Estimates from a network trained on simulations for possibly hypothetical materials (not calculations)

tetragonal Bi₃SrBa₆F₈ (P4/mmm, #123)
functional: ML-r2SCAN
plasma frequency: 3.0 eV

tetragonal Zn₂Ru₂SrC (P4/mmm, #123)
functional: ML-r2SCAN
plasma frequency: 3.4 eV

hexagonal Ga₄In₇ (P6̄m2, #187)
functional: ML-r2SCAN
plasma frequency: 6.6 eV

tetragonal Ir₅MoTa₄ (P4/mmm, #123)
functional: ML-r2SCAN
plasma frequency: 7.2 eV

tetragonal BiCu₂Zn₂ (I4/m, #87)
functional: ML-r2SCAN
plasma frequency: 6.3 eV

La12Ni6Ge (Im-3)
functional: ML-r2SCAN
plasma frequency: 2.0 eV

hexagonal InTi₄C₃ (P6₃/mmc, #194)
functional: ML-r2SCAN
plasma frequency: 2.9 eV

tetragonal CuCoScSi₂ (I4̄m2, #119)
functional: ML-r2SCAN
plasma frequency: 4.4 eV

tetragonal AgNbTa₂ (P4/mmm, #123)
functional: ML-r2SCAN
plasma frequency: 5.2 eV

trigonal Mg₂Zn₂Ag₂Te₃Rh₂ (P31m, #157)
functional: ML-r2SCAN
plasma frequency: 3.0 eV

Sc4CoAsPd4Au2 (C2/m)
functional: ML-r2SCAN
plasma frequency: 2.6 eV

orthorhombic AuIrNiFe₂ (Pmn2₁, #31)
functional: ML-r2SCAN
plasma frequency: 4.2 eV

hexagonal InLa₄C₂S (P6̄m2, #187)
functional: ML-r2SCAN
plasma frequency: 2.3 eV

LaNiSi3 (I4mm)
functional: ML-r2SCAN
plasma energy in r2SCAN: 4.5 eV

orthorhombic MoNb₂Se₆ (Cmme, #67)
functional: ML-r2SCAN+rVV10
plasma frequency: 1.6 eV

tetragonal Mg₄In₃AgBa₂ (P4̄m2, #115)
functional: ML-r2SCAN
plasma frequency: 4.0 eV

Al3V8FeRh (Pm)
functional: ML-r2SCAN
plasma frequency: 2.1 eV

Li3Sc8Ti8Ag3Pt2 (P-3m1)
functional: ML-r2SCAN
plasma frequency: 1.5 eV

orthorhombic Ni₅Co₆Fe (Immm, #71)
functional: ML-r2SCAN
plasma frequency: 6.4 eV

orthorhombic CaBa₂P₃ (Pmmn, #59)
functional: ML-r2SCAN
plasma frequency: 1.8 eV

trigonal Hg₂CoInAl₆Ta₂ (P3m1, #156)
functional: ML-r2SCAN
plasma frequency: 3.6 eV

monoclinic GaIrSrZn (P2, #3)
functional: ML-r2SCAN+rVV10
plasma frequency: 3.3 eV

orthorhombic CoNiB (Fmmm, #69)
functional: ML-r2SCAN
plasma frequency: 3.4 eV

orthorhombic Hf₁₅SbN₈ (Imm2, #44)
functional: ML-r2SCAN
plasma frequency: 2.3 eV